Zn2CuPt2V2Pd (P-4m2, #115) by ML-r2SCAN => interband ε2 (5 eV) 8.29
Ca3In2Ga2 (C2/m) by ML-r2SCAN => interband ε2 (5 eV) 5.42
Sn6AuSc2 (Cmmm, #65) by ML-r2SCAN => interband ε2 (5 eV) 6.29
Sc2AgAl3 (P-6m2) by ML-r2SCAN => interband ε2 (5 eV) 10.2
In4YZr5 (P4/mmm, #123) by ML-r2SCAN => interband ε2 (5 eV) 9.7
Sn3Cu5ZnAl4Ca3 (I4mm, #107) by ML-r2SCAN => interband ε2 (5 eV) 5.76
Fe2ZrSc2 (Immm, #71) by ML-r2SCAN => interband ε2 (5 eV) 6.83
CoNbTiZr (P4/mbm, #127) by ML-r2SCAN => interband ε2 (5 eV) 10.3
ScMgAuSb (F-43m) by ML-r2SCAN => interband ε2 (5 eV) 8.11
Sr3InTeSn2 (I4/mmm, #139) by ML-r2SCAN => interband ε2 (5 eV) 5.46
ordered MnW2.5Mo2.5 (C2/m, #12) by ML-r2SCAN => interband ε2 (5 eV) 20.1
MoNi2La (Fddd, #70) by ML-r2SCAN => interband ε2 (5 eV) 7.85
ReMnSr2O6 (Fm-3m, #225) by ML-r2SCAN+U => interband ε2 (5 eV) 2.73
Zn3Ni2Ba (C2/m, #12) by ML-r2SCAN => interband ε2 (5 eV) 4.08
LaRu2GeSi (P4/nmm) by ML-r2SCAN => interband ε2 (5 eV) 8.6
YIn3Au4 (Im-3m, #229) by ML-r2SCAN => interband ε2 (5 eV) 4.42